# ML estimates for materials that may not exist

formula  symmetry  case  method  result
Y2HfN2  Cmc21  (010) surface  ML-RPBE  DFT-RPBE adsorption energy E_ads of C 1.64 eV
TiVC2  R-3m  (10-14) surface  an ML model of the study of adsorption in HSE06 (starting from r²SCAN's structures)  DFT-HSE06 adsorption energy of atomic sulfur -0.76 eV
FeMn3Ge3  Cmc21  (010) surface plane  ML-BEEF-vdW, on RPBE's structures  BEEF-vdW hydrogen adsorption energy E_ads -0.10 eV
La16GaGeAu4  P21/m  (10-1) surface plane  ML-RPBE  DFT-RPBE adsorption energy E_ads of H -0.76 eV
K5La2Ge3  Cmmm  (010) surface plane  ML-r2SCAN  ΔE_H* (r2SCAN) -0.38 eV
Ga2Ag6La  P4/mmm  (112) surface plane  ML-RPBE  DFT-RPBE adsorption energy E_ads of H -0.03 eV
Ca3Nb2Mo  Immm  (010) surface plane  ML-RPBE  DFT-RPBE adsorption energy E_ads of H -0.62 eV
Na2W2O7  Pmma  (001) surface  an ML model of the study of adsorption in HSE06+D4 (starting from r²SCAN's structures)  HSE06-D4 adsorption energy of OH 2.17 eV
RbMoO3  Pm-3m  (110) surface  ML-RPBE  RPBE adsorption energy of CO -0.56 eV
Ni32ZnSc3  Cm  (011) surface plane  an ML model of the study of adsorption in HSE06+D4 (starting from r²SCAN's structures)  HSE06-D4 adsorption energy of CH3 -0.05 eV
Ti7Ge  Pma2  (010) surface plane  an ML model of the study of adsorption in HSE06+D4 (starting from r²SCAN's structures)  O adsorption energy (HSE06+D4) -3.64 eV
Ir4Ga  I4/m  (121) surface plane  ML-RPBE  RPBE adsorption energy of CH3 0.77 eV
Pd6Sn7  I4/mmm  (110) surface  an ML model of the study of adsorption in HSE06+D4 (starting from r²SCAN's structures)  H adsorption energy (HSE06+D4) -0.11 eV
Pd7Zn6  I4/mmm  (001) surface  ML-r2SCAN  ΔE_Cl* (r2SCAN) -1.29 eV
Ta32C31  Pm-3m  (100) surface plane  an ML model of the study of adsorption in HSE06 (starting from r²SCAN's structures)  DFT-HSE06 adsorption energy of atomic chlorine -1.58 eV
ZnPd  Pm-3m  (100) surface plane  ML-RPBE  DFT-RPBE adsorption energy E_ads of H -0.03 eV
TaCuO3  Pnma  (010) surface plane  ML-RPBE  DFT-RPBE adsorption energy E_ads of O 1.48 eV
C9H13NO6S  P21  (100) surface plane  ML-RPBE  DFT-RPBE adsorption energy E_ads of H 0.84 eV
GaTl2Al3O9  R-3  (11-20) surface plane  an ML model of the study of adsorption in HSE06+D4 (starting from r²SCAN's structures)  H adsorption energy (HSE06+D4) -1.79 eV
Cr2ZnTe4  Fd-3m  (100) surface plane  ML-RPBE  DFT-RPBE adsorption energy E_ads of O 0.81 eV
Zr3Sc13  Amm2  (010) surface plane  ML-BEEF-vdW, on RPBE's structures  BEEF-vdW adsorption energy of CO -3.55 eV
NiCo2O4  Pnma  (100) surface plane  ML-RPBE  RPBE adsorption energy of OH 0.50 eV
Sn(PCO)2  P-1  (02-3) surface  ML-RPBE  DFT-RPBE adsorption energy E_ads of H 0.41 eV
LaGe2  I41/amd  (110) surface  an ML model of the study of adsorption in HSE06+D4 (starting from r²SCAN+rVV10's structures)  HSE06-D4 adsorption energy of HCOO -2.55 eV